Estimates, from a fitted model

# ML-estimated S-wave velocity [km/s]
Rb$_{0.85}$Cs$_{0.15}$Br 1.4
Cs$_3$Zn$_3$AgAs$_4$S$_{11}$ 1.8
Hg$_5$OS$_4$ 1.2
ordered TiSi$_{0.75}$Ge$_{0.25}$ 4.4
rhombohedral gold(III) iodide (R$\bar{3}$, rhombohedral) 1.1
Ru$_{0.2}$Fe$_{0.8}$ 3.2
ordered CaSnSb$_{0.5}$As$_{1.5}$ 2.0
cubic Fe$_{2.7}$Co$_{0.3}$Si (Fm$\bar{3}$m, cubic) 3.4
tetragonal BaFe$_{1.92}$Sn$_{0.015}$Sb$_2$Ru$_{0.08}$ (I4/mmm, tetragonal) 2.2
Ba0.92Ni4Ga4.7Sn7.3 2.3
IrOsW 3.2
AlOs2C 2.9
cubic Mg$_2$Ge$_{0.088}$Si$_{0.352}$Sn$_{0.55}$Bi$_{0.01}$ (Fm$\bar{3}$m, cubic) 3.5
rhombohedral Yb$_2$Te$_3$ (R$\bar{3}$m, rhombohedral) 1.7
Ag$_2$S$_{0.89}$Se$_{0.11}$ 1.2
Si$_{0.8}$Ge$_{0.2}$O$_2$ 3.6